Estimated by a model fitted to DFT

ML-estimated HSE06 predicts that a nearest-neighbor pair of a Si vacancy and substitutional Pt on the C sublattice in 3C-SiC has a binding energy of the pair in charge state 0 of 5.43 eV. surrogate HSE06 gives a single H interstitial and the Al-on-Si substitution on neighbouring sites in quartz (SiO2) (space group P3221) a neutral-state association energy of 5.93 eV. ML-HSE06 predicts that the Cl-on-N substitution paired with an extra Be atom between lattice sites at nearest-neighbour distance in wurtzite GaN (space group P63mc) has a binding energy with pair and constituents neutral of 0.58 eV. ML-predicted r2SCAN gives W_int [0] in GeO2 (space group P3121) (α-quartz) a migration barrier of 1.74 eV. ML-HSE06 predicts that the 1NN complex of the Ga_Al substitutional defect with Fe at a site normally held by Al in corundum (Al2O3) has a charge-neutral pair binding energy of 0 eV. ML-estimated HSE06 predicts that Sc on Zn's site next to interstitial Zn in wurtzite ZnO (space group P63mc) has a binding energy (positive if they attract) (Sc_Zn(+1) + Zn_i(+2) → Sc_Zn–Zn_i(+3)) of -0.93 eV. ML-estimated HSE06 predicts that substitutional In on the Zr site paired with a single F atom replacing O at nearest-neighbour distance in baddeleyite (ZrO2) has an association energy for F_O(+1) + In_Zr(0) → F_O–In_Zr(+1) of 0.23 eV. ML-r2SCAN gives Ga_int, q = +3 in β-Si3N4 a migration barrier of 0.09 eV. ML-HSE06 gives the Cl-on-O substitution adjacent to the Be_i defect in beta-Ga2O3 a binding energy (positive if they attract) (Cl_O(+1) + Be_i(+2) → Cl_O–Be_i(+3)) of -0.77 eV. ML-HSE06 gives P on Al's site next to interstitial Li in wurtzite AlN (space group P63mc) a binding energy associated with P_Al(0) + Li_i(+1) → P_Al–Li_i(+1) of 0.75 eV. ML-HSE06 gives a nearest-neighbor pair of P at a Ga site and substitutional Li on the Ga sublattice in zinc-blende GaSb (space group F-43m) a binding energy (positive if they attract) (Fermi level at the valence band's top) of 0.94 eV. surrogate HSE06 predicts that Sn_Zn–V_Zn pair in the 0 charge state in ZnS (space group F-43m) (zinc-blende) has a diffusion barrier of 1.66 eV. estimated HSE06 predicts that a Ni_Hf substitution beside a C_O substitution in monoclinic HfO2 (remark: shallow levels aren't counted) has a +4/+2 thermodynamic level (from VBM) of 2.12 eV. ML-predicted r2SCAN gives Al-site Se with an adjacent Al vacancy in fcc Al an activation energy for migration of 1.19 eV. ML-r2SCAN predicts that the interstitial Ge atom in the -2 charge state in ZrSiO4 (space group I41/amd) (zircon-type) has an energy barrier for diffusion (excluding formation) of 0.69 eV. ML-estimated HSE06 gives substitutional lutetium on the indium sublattice paired with an oxygen interstitial in InGaZnO4 (space group P2/m) (an ordered alloy) (remark: shallow levels aren't counted) a +2/+1 level, VBM-referenced of 0.23 eV. ML-predicted HSE06 predicts that Li substituting for Hf paired with a Mn atom at an interstitial site in Hf0.5Zr0.5O2 in hafnia's polar orthorhombic form, with Hf and Zr in alternate (001) planes has a binding energy associated with Li_Hf(-3) + Mn_i(-1) → Li_Hf–Mn_i(-4) of 0.04 eV. surrogate HSE06 predicts that F on P's site next to Nb on In's site in zinc-blende InP (space group F-43m) has a Fermi-level-dependent binding energy at the conduction band's bottom of 0.86 eV. ML-HSE06 predicts that the nearest-neighbour configuration of one Co atom in an interstitial position and one O atom in an interstitial position in SiGe, ordered as zinc blende (the real alloy is random) (remark: shallow levels aren't counted) has a depth of the +1/0 level below the CBM of 0.07 eV. ML-HSE06 predicts that the 1NN complex of a vacancy on the Si sublattice with an extra Be atom between lattice sites in sinoite (Si2N2O) (remark: shallow levels aren't counted) has a transition level for -1/-2 relative to the VBM of 4.01 eV. ML-HSE06 gives B on In's site next to Ti on In's site in bixbyite In2O3 (space group Ia-3) a charge-neutral pair binding energy of 0.15 eV. surrogate HSE06 predicts that O substituting for Si paired with a Mn atom at an interstitial site in diamond cubic Si (space group Fd-3m) has an association energy for O_Si(-1) + Mn_i(0) → O_Si–Mn_i(-1) of 2.14 eV. estimated r2SCAN predicts that mobile interstitial C [+2] in La2O3 (space group P-3m1) (hexagonal) has a hopping barrier for long-range diffusion of 1.45 eV. ML-predicted HSE06 gives Hf on Sn's site next to a vacancy of O in rutile SnO2 (space group P42/mnm) a binding energy (positive if they attract) (Hf_Sn(0) + v_O(+1) → Hf_Sn–v_O(+1)) of -0.07 eV. estimated r2SCAN predicts that Co atom at an interstitial site, q = 0 in BN (hexagonal) has a migration barrier of 0.14 eV. estimated HSE06 predicts that Be at a site normally held by Al and one Cu atom in place of a host Al atom side by side in cubic AlAs (remark: shallow levels aren't counted) has a CBM-referenced depth of ε(-2/-3) of 0.69 eV. surrogate HSE06 gives the Mo_Zn-Nb_Zn pair in ZnTe (space group F-43m) a binding energy, neutral complex from neutral partners of 0.24 eV.